# ML estimates for materials that may not exist

Ge54Te12Se34 glass (at.%) was studied in ML-r2SCAN+rVV10 (remark: a learned potential made the glass), where its tensile modulus equals 33.7 GPa.
Within ML-r2SCAN+rVV10, ZnAl2Te4 (zinc aluminum telluride) [I-42m, #121] is found to have an average electron effective mass of 0.36 m_e.
Within an ML model of a dielectric-dependent hybrid+SOC, β-Al0.25In0.25Ga1.5O3/β-Ga1.5In0.5O3, (010) orientation, at the in-plane lattice constant of β-Ga2O3 (remark: this method failed a lab check) is found to have a valence band lineup (β-Al0.25In0.25Ga1.5O3 measured from β-In0.5Ga1.5O3) of -0.03 eV.
Zn4CoZr5 [P4/mmm, #123] was studied in ML-DFT (r2SCAN), where its plasma energy equals 2.25 eV.
Within ML-r2SCAN+rVV10, InSb(111)A (F-43m) deposited on MoTe2(0001) (P63/mmc), coincidence cell 2 (remark: this method failed a lab check) is found to have a separation work of 0.32 J/m2.
Ni4K3SiO8 [R3m, #160] was studied in ML-DFT (r2SCAN), where its enthalpy of formation equals -1.64 eV/atom.
Within an ML model of the study of a defect (r2SCAN, against HSE06's band edges), Br on O's site in PbAl2O4 [Ama2] (remark: further charges may be stable) is found to have an E_form (mid-gap Fermi level, growth conditions favoring the defect) of 1.79 eV.
ScBa2AsO6 [Fm-3m, #225] was studied in ML-G0W0 with spin-orbit coupling, where its predicted band gap E_g equals 5.29 eV.